1. hexagonal boron nitride (0001) with a tetragonal Sr₂ZnN₂ (001) overlayer: ML-r²SCAN+rVV10 with HSE06 band edges valence offset (film less substrate) 4.24 eV
2. cubic strontium fluoride (110) with a tetragonal terbium phosphate (100) overlayer, lattice match 2: ML-r²SCAN+rVV10 with HSE06 band edges (remark: 4f levels left out) valence offset (film less substrate) 1.77 eV
3. trigonal CaCd₂P₂ (0001) with a cubic sodium fluoride (100) overlayer: ML-r²SCAN+rVV10 with HSE06 band edges valence offset (film less substrate) -5.28 eV
4. palmierite-type strontium orthovanadate (0001) with a cubic cesium lead chloride (110) overlayer: ML-r²SCAN+rVV10 with HSE06 band edges valence offset (film less substrate) 2.27 eV
5. orthorhombic Cu₃AsS₄ (110) with a tetragonal lithium hydroxide (001) overlayer: ML-r²SCAN+rVV10 with HSE06 band edges valence offset (film less substrate) -1.62 eV
6. orthorhombic barium iodide (001) with a cubic sodium chloride (100) overlayer, lattice match 2: ML-r²SCAN+rVV10 with HSE06 band edges valence offset (film less substrate) -2.10 eV
7. orthorhombic BaB₂Se₆ (001) with an orthorhombic AlO₂H (100) overlayer: ML-r²SCAN+rVV10 with HSE06 band edges valence offset (film less substrate) -2.13 eV
8. Fm-3m KI(110) on P-4m2 HgCdTe2(100) [zincblende (110)]: ML-r²SCAN+rVV10 with HSE06 band edges valence offset (film less substrate) -1.79 eV
9. P42/nmc ZrO2(001) on I-42m Cu2CdSnS4(001): ML-r²SCAN+rVV10 with HSE06 band edges valence offset (film less substrate) -3.70 eV
10. hexagonal indium nitride (112̄0) with an orthorhombic barium carbonate (001) overlayer: ML-r²SCAN+rVV10 with HSE06 band edges valence offset (film less substrate) -2.01 eV
11. rhombohedral KPrO₂ (101̄4) with a cubic rubidium hydride (100) overlayer: ML-r²SCAN+rVV10 with HSE06 band edges (remark: 4f levels left out) valence offset (film less substrate) 0.27 eV
12. titanium dioxide (101) [P4₂/mnm] with an apatite Ca₅P₃O₁₂F (112̄0) overlayer: ML-r²SCAN+rVV10 with HSE06 band edges valence offset (film less substrate) -1.23 eV
13. cubic zinc selenide (110) with a monoclinic hafnium triselenide (001) overlayer, lattice match 2: ML-r²SCAN+rVV10 with HSE06 band edges valence offset (film less substrate) 0.28 eV
14. cubic silicon (100) with a cubic lead telluride (100) overlayer: ML-r²SCAN+rVV10 with HSE06 band edges valence offset (film less substrate) -0.01 eV
15. cubic lanthanum nitride (100) with a hexagonal copper scandium oxide (101̄0) overlayer: ML-r²SCAN+rVV10 with HSE06 band edges valence offset (film less substrate) -1.39 eV
16. tetragonal strontium hydride chloride (001) with a tetragonal silver aluminum sulfide (101) overlayer: ML-r²SCAN+rVV10 with HSE06 band edges valence offset (film less substrate) 0.87 eV